Estimates for ideal, clean interfaces

film of HoTl(111) on LaMg₂(111)
functional: surrogate r2SCAN+rVV10
work of separation: 1.88 J/m²

film of fcc Co(111) on Hf₃AlN(001)
functional: surrogate r2SCAN+rVV10
work of separation: 3.93 J/m²

film of Ni₃S₂(101̄1) on BaO(100)
functional: surrogate r2SCAN+rVV10
remark: this method failed a lab check: work of separation
work of separation: 1.15 J/m²

film of Ho(0001) on Hf₂Si(211)
functional: surrogate r2SCAN+rVV10
work of separation: 2.92 J/m²

film of Fe₄N(110) on Mo₃B₂(110)
functional: surrogate r2SCAN+rVV10
work of separation: 5.27 J/m²

Fm-3m Ni(111) on P-3m1 La2O2Se(0001)
functional: surrogate r2SCAN+rVV10
remark: this method failed a lab check: work of separation
work of separation: 1.33 J/m²

film of PtAl(110) on CuInTe₂(110)
functional: surrogate r2SCAN+rVV10
remark: this method failed a lab check: work of separation
work of separation: 1.46 J/m²

Fm-3m Co2FeGa(100) on P-4m2 InGaP2(100) [zincblende (110)]
functional: surrogate r2SCAN+rVV10
remark: this method failed a lab check: work of separation
work of separation: 2.59 J/m²

film of cubic ZnS(100) on TlCl(100)
functional: surrogate r2SCAN+rVV10
work of separation: 0.41 J/m²

P42/mnm MoO2(100) on P6/mmm ScB2(11-20)
functional: surrogate r2SCAN+rVV10
work of separation: 2.77 J/m²

P63/mmc C(0001) on Pm-3m NdHg(111)
functional: surrogate r2SCAN+rVV10
work of separation: 0.68 J/m²

film of ScS(100) on NaCl(100)
functional: surrogate r2SCAN+rVV10
remark: this method failed a lab check: work of separation
work of separation: 0.2 J/m²